ML-HSE06 + spin-orbit coupling predicts that the In0.3125Ga0.6875As0.125Sb0.875/AlxGa1−xSb (x = 0.375) interface, (001) orientation, at the in-plane lattice constant of GaSb (remark: this method failed a lab check) has a ΔEc (second layer relative to the first layer) of 0.6 eV. an ML model of a dielectric-dependent hybrid + spin-orbit coupling gives β-Al1.5Ga0.5O3/β-AlGaO3 on β-AlIn0.5Ga0.5O3(−201) (remark: this method failed a lab check) a ΔEv (first layer relative to the second layer) of -0.2 eV. ML-r2SCAN+rVV10 predicts that the (101) surface plane of tetragonal AlGaTe4Zn (I-4, No. 82) has a surface energy σ of 0.5 J/m². ML-r2SCAN+rVV10 gives I4/mmm Pt2Si(100) on I-43d Th3P4(110) (remark: this method failed a lab check) an ideal work of separation of 2.4 J/m². ML-r²SCAN gives orthorhombic Lu2O5Ti (Cmcm, No. 63) a me* of 5 m₀. ML-r2SCAN+rVV10 gives the tetragonal FeNi(101)/hexagonal Ti2AlC(0001) interface (remark: this method failed a lab check) an ideal work of separation of 4.8 J/m². ML-r2SCAN+rVV10 gives monoclinic Br2ClNbO (C2, No. 5) a me* of 5 m₀. ML-r²SCAN predicts that hexagonal Al12La2O7 (P-6, No. 174) has a Drude plasma energy ħΩ_p of 2.7 eV.